Compound & Space group & Theory & Conduction-band density-of-states effective mass [m₀] \\
\hline
K6Ti2Cr2Pd3W6O32 & P1 & ML-r2SCAN & 10 \\
cubic Cs$_2$NaScI$_6$ & Fm-3m & ML-r2SCAN+rVV10 & 7 \\
Si14H14CdN4O4 & Iba2 & ML-r2SCAN+rVV10 & 3 \\
triclinic Sr$_2$VO$_2$F$_5$ & P-1 & ML-r2SCAN & 20 \\
monoclinic Na$_3$DyCl$_6$ & P2$_1$/c & ML-r2SCAN+rVV10 & 8 \\
rhombohedral RaPH & R3m & ML-r2SCAN+rVV10 & 1.0 \\
Cs3MnF6 & C2/m & ML-r2SCAN & 13 \\
orthorhombic V$_2$O$_2$(NbO$_4$) & P2$_1$2$_1$2$_1$ & ML-r2SCAN+U & 5 \\
triclinic Te$_4$As$_4$H$_{16}$C$_{11}$N$_8$O$_{14}$ & P-1 & ML-r2SCAN+rVV10 & 4 \\
orthorhombic CdSc$_2$S$_4$ & Pnma & ML-r2SCAN & 1.5 \\
orthorhombic Pr$_2$Cd$_3$AgAs$_8$Au & Pmn2$_1$ & ML-r2SCAN & 0.6 \\
Rb2HgPdBr6 & P21/c & ML-r2SCAN+rVV10 & 2.1 \\
CsTlHgSe2 & C2/c & ML-r2SCAN+rVV10 & 0.7 \\
NaTlGa3Ag3Se8 & P-1 & ML-r2SCAN & 0.18 \\
tetragonal K$_2$ReI$_2$Br$_4$ & I4/m & ML-r2SCAN+rVV10 & 5 \\
orthorhombic Si$_2$P$_3$H & Cmc2$_1$ & ML-r2SCAN & 0.9 \\